Estimates, from a fitted model

# ML-estimated Debye temperature [K]; ML-estimated formation enthalpy [eV/atom]; ML-estimated highest optical phonon frequency [cm-1]; ML-estimated thermal conductivity k [W/(m K)]; ML-estimated melting point [kelvin]
Al0.41Sn0.59 is 245, -0.03, 270, 26, 590
Dy2Al9Co3 is 478, -0.52, 390, 17, 1500
V1.8Ru0.2 (Pm-3m, #221) is 429, -0.13, 300, 26, 2000
GaLaMo is 220, -0.35, 250, 2.4, 1500
Ta2V3.06Si0.94 is 408, -0.35, 430, 13, 2300
Na2Sb is 217, -0.48, 200, 1.2, 950
Pt7V3 is 333, -0.36, 210, 26, 1900
Sn5Cr4Se11 is 211, -0.54, 250, 1.1, 1100
TmSb2Rh2 is 239, -0.8, 240, 12, 1700
Mo5AsB2 is 466, -0.34, 560, 22, 2300
LiEu3Si7Pd11 is 268, -0.8, 400, 13, 1500
ZrCoSi is 453, -0.9, 400, 8, 2000
SnIn6Se10 is 180, -0.59, 240, 0.9, 1100
FeTe1.62La0.15 is 245, -0.37, 250, 1.2, 1300
InNi2GeP is 315, -0.38, 380, 30, 1100
K0.98Na0.02Sb2 (C2/m, #12) is 157, -0.34, 200, 0.9, 810
Al5CoCuFeMnPd is 434, -0.43, 370, 13, 1300
Sr2CaP2 is 283, -1.3, 240, 2.5, 1600
ZrTi0.02Al0.98Cu2 (Fm-3m, #225) is 342, -0.40, 280, 35, 1500
NdYO3 is 445, -3.8, 610, 2.5, 2500
YNi2Bi2Se2O4 is 253, -1.5, 530, 2.0, 1400
SrAl0.14Ga0.86Ge is 270, -0.56, 310, 10, 1200
Pr0.8La0.2 is 148, -0.06, 120, 9, 1200
RbPS3 is 172, -0.8, 590, 1.2, 730